Source of all values: a machine-learned model estimating the named method's output, not calculations or measurements. Some random noise has been added.

Next is one N atom in an interstitial position at the boundary between Si(110) and a film of PdSi (MnP type) (remark: an idealized interface), where ML-estimated r2SCAN puts the segregation energy (minimum dopant energy over interface sites minus its energy within the semiconductor) at about -1.2 eV.
Modelling a single vanadium adatom directly beside Se on the S sublattice in monolayer MoS2 with ML-estimated HSE06, one finds that the neutral binding energy (referenced to the two isolated neutral defects, positive if pairing is favoured) is -0.3 eV.
Using ML-estimated HSE06, we find that the neutral-pair binding energy for B at an interstitial site immediately neighbouring a single Li atom replacing W in bulk 2H-WSe2 is 2.4 eV.
Here the segregation energy (negative when the best interface site is more stable than a site inside the semiconductor) for In occupying one Si site in the interfacial region of TiCu2Al/Si(111) (remark: an idealized interface) is given by ML-estimated r2SCAN as about -1.7 eV.
The ML-estimated HSE06 result for the neutral-state binding energy of a substitutional Se atom and a single H interstitial in adjacent positions in the Si lattice is about 1.44 eV.
The ML-estimated r2SCAN number for the relaxed separation work (lower of the values for leaving the impurity on the film or on the substrate) of the Sn(100)/LiTaO3(11-20) (lithium niobate structure) junction incorporating 2.5 Si atoms per square nanometre (remark: not checked against measurements) is 0.5 J/m².
Within ML-estimated r2SCAN+rVV10, the work of separation (relaxed, with the impurity staying on whichever surface gives the lower energy) for an overlayer of Al(111) on MgB-ended MgB2(10-14) (aluminium diboride structure) with 1.9e14 Si atoms per square centimetre at the buried interface (remark: this method has passed no lab check, and failed one on pairs that react) comes to 2.08 J/m2.
For Zr at an interstitial site at the interface that Si(001) forms with Ta2C (relaxed from COD 8101059) (remark: an idealized interface), ML-estimated r2SCAN gives the segregation energy per dopant atom as -2.46 eV.
Based on ML-estimated r2SCAN, the relaxed separation work for Cu(111) bonded to rutile-type TiO2(110) with S at a dose of 2.6e14 cm^-2 in between (remark: not checked against measurements) is estimated at 0.63 J/m².
The relaxed adhesion energy (work per area to split the interface, minimized over which surface keeps the impurity) for Ir(111) deposited over an amount of B equivalent to 3/4 ML on Ti-ended Ti2AlN(0001) (211 MAX structure) (remark: not checked against measurements), according to ML-estimated r2SCAN, is about 4.3 J/m².
Density functional theory with ML-estimated r2SCAN puts the segregation energy (energy change on moving the dopant from inside the semiconductor to its most stable interface site) for VIr3 (relaxed from COD 1538096) on Si(111) with interstitial Ti at the interface (remark: an idealized interface) at about -1.96 eV.
The ML-estimated r2SCAN data give the separation energy per unit area (after relaxation, impurity kept on the side that minimizes the energy) for Cu(111) in contact with ZrO2-ended BaZrO3(001) (cubic perovskite structure) across an interface containing O at 1.9 atoms per nm² (remark: not checked against measurements) as about 1.2 J/m2.
